Properties predicted by machine learning (not simulated directly):

ML-r2SCAN+rVV10 run on Cs10Cu3Ni2Hg2Cl21 (space group P2_1/c, No. 14) finished: estimated band-gap energy = 1.10 eV
ML-r2SCAN run on SrZnTeSe (space group I4/mmm, No. 139) finished: estimated band-gap energy = 0.80 eV
ML-r2SCAN+rVV10 run on H28C27N4Cl2O7 (space group P-1, No. 2) finished: estimated band-gap energy = 2.24 eV
ML-r2SCAN+rVV10 run on RbIn3Br8 (space group C2/m, No. 12) finished: estimated band-gap energy = 2.71 eV